Calculated results with some random noise added

According to approximate DFT-HSE06, a pair made of a carbon-on-boron substitution and a boron-site vacancy in zinc-blende boron nitride has a transition level above valence band (-1/-2) of 2.58 eV.

According to approximate DFT-HSE06, a pair made of an oxygen-site vacancy and an yttrium-site vacancy in bixbyite yttrium(III) oxide (remark: the host may rearrange around v_O–v_Y(+3); the host may rearrange around v_O–v_Y(+2)) has a transition level above valence band (+3/+2) of 0.51 eV.

According to approximate DFT-HSE06, a pair made of an aluminum-on-hafnium substitution and a titanium-on-hafnium substitution in ferroelectric orthorhombic hafnium dioxide has a transition level above valence band (0/-1) of 0.68 eV.

At the approximate DFT-HSE06 level, a pair made of a magnesium-on-titanium substitution and a magnesium-on-titanium substitution in antiferrodistortive strontium titanium oxide (remark: sensitive to the host's soft mode; the perfect host can distort, which the reference lacks; the host may rearrange around Mg_Ti–Mg_Ti(-2)) shows a transition level above valence band (-2/-4) of 0.88 eV.

At the approximate DFT-HSE06 level, a pair made of a chlorine-on-selenium substitution and a selenium-site vacancy in zinc monoselenide (remark: the host may rearrange around Cl_Se–v_Se(+1)) shows a transition level above valence band (+3/+1) of 0.49 eV.

At the approximate DFT-HSE06 level, a pair made of a substitutional gold atom and carbon at an interstitial site in elemental silicon (remark: Au_Si–C_i(-1) can rearrange into a lower defect; Au_Si–C_i can rearrange into a lower defect) shows a transition level above valence band (-1/-2) of 1.18 eV.

According to approximate DFT-HSE06, C on O's site next to interstitial Cu in alpha-Al2O3 (R-3c) (remark: C_O–Cu_i(+8) may not be converged; C_O–Cu_i(+7) may not be converged; the host may rearrange around C_O–Cu_i(+7); a level of C_O–Cu_i may be missing) has a transition level above valence band (+8/+7) of 0.35 eV.

According to approximate DFT-HSE06, a vacancy of O next to a vacancy of O in HfZrO4 (Pc) (an ordered alloy) has a transition level above valence band (+1/0) of 3.29 eV.

At the approximate DFT-HSE06 level, a pair made of a boron-on-gallium substitution and a sulfur-on-arsenic substitution in gallium monoarsenide shows a transition level above valence band (+1/0) of 0.75 eV.

According to approximate DFT-HSE06, a pair made of a carbon-on-sulfur substitution and a fluorine-on-sulfur substitution in molybdenite (molybdenum(IV) sulfide) (P6_3/mmc, no. 194) has a transition level above valence band (0/-1) of 0.51 eV.

According to approximate DFT-HSE06, a pair made of a beryllium-on-gallium substitution and a germanium-on-gallium substitution in monoclinic gallia has a transition level above valence band (+1/0) of 0.93 eV.

At the approximate DFT-HSE06 level, a pair made of silicon on the carbon site and a carbon-site vacancy in 4H-carborundum (P6_3mc, no. 186) (remark: Si_C–v_C(-2) can rearrange into a lower defect; Si_C–v_C can rearrange into a lower defect) shows a transition level above valence band (-1/-2) of 3.32 eV.

According to approximate DFT-HSE06, Al on In's site next to Mg on In's site in bixbyite In2O3 (Ia-3) (remark: the host may rearrange around Al_In–Mg_In(+1); the host may rearrange around Al_In–Mg_In(+2)) has a transition level above valence band (+2/+1) of 0.06 eV.

According to approximate DFT-HSE06, a pair made of a hafnium-on-silicon substitution and silicon on the nitrogen site in beta-trisilicon tetranitride (P6_3/m, no. 176) (remark: Hf_Si–Si_N(+4) may not be converged; Hf_Si–Si_N(+3) may not be converged) has a transition level above valence band (+4/+3) of -0.22 eV.

According to approximate DFT-HSE06, interstitial F in CaF2 (Fm-3m) (remark: the host may rearrange around F_i(+1)) has a transition level above valence band (+1/0) of 0.75 eV.

At the approximate DFT-HSE06 level, Al on Sc's site next to a vacancy of O in cubic Sc2O3 (Ia-3) shows a transition level above valence band (+1/0) of 4.37 eV.

According to approximate DFT-HSE06, F on O's site next to N on O's site in hexagonal La2O3 (P-3m1) (remark: F_O–N_O(+2) has rearranged away from the named sites; the host may rearrange around F_O–N_O(+2); F_O–N_O(+1) is lower with its parts further apart) has a transition level above valence band (+2/+1) of 2.05 eV.

According to approximate DFT-HSE06, a pair made of a scandium-on-aluminum substitution and a silicon-on-aluminum substitution in aluminium nitride has a transition level above valence band (0/-1) of 5.39 eV.

At the approximate DFT-HSE06 level, a pair made of a substitutional magnesium atom and a substitutional oxygen atom in cubic diamond (carbon) shows a transition level above valence band (+2/+1) of 0.33 eV.

According to approximate DFT-HSE06, a pair made of a calcium-on-zirconium substitution and a tantalum-on-zirconium substitution in baddeleyite (zirconium oxide) has a transition level above valence band (-1/-2) of 4.93 eV.

According to approximate DFT-HSE06, As on Si's site next to interstitial O in α-quartz SiO2 (P3221) (remark: the host may rearrange around As_Si–O_i(-3); As_Si–O_i(-3) may not be converged) has a transition level above valence band (-1/-3) of 6.63 eV.

At the approximate DFT-HSE06 level, a pair made of a fluorine-on-oxygen substitution and a nitrogen-site vacancy in sinoite (disilicon dinitride oxide) (remark: F_O–v_N(+4) may not be converged; F_O–v_N can rearrange into a lower defect; at or just beyond a band edge in HSE06) shows a transition level above valence band (+4/+2) of 0.09 eV.

According to approximate DFT-HSE06, a pair made of a magnesium-on-gallium substitution and a phosphorus-on-nitrogen substitution in gallium mononitride (remark: Mg_Ga–P_N(+5) may not be converged; Mg_Ga–P_N can rearrange into a lower defect) has a transition level above valence band (+5/0) of 0.91 eV.

At the approximate DFT-HSE06 level, a pair made of a phosphorus-on-silicon substitution and a silicon-site vacancy in zircon (ZrSiO4) (remark: P_Si–v_Si can rearrange into a lower defect) shows a transition level above valence band (0/-3) of 2.61 eV.

At the approximate DFT-HSE06 level, a pair made of a gallium-site vacancy and a phosphorus-site vacancy in gallium monophosphide shows a transition level above valence band (+1/0) of -0.19 eV.

At the approximate DFT-HSE06 level, a pair made of a sodium-on-tin substitution and an oxygen-site vacancy in alpha-tin(II) oxide (remark: at or just beyond a band edge in HSE06) shows a transition level above valence band (+1/-1) of 0.46 eV.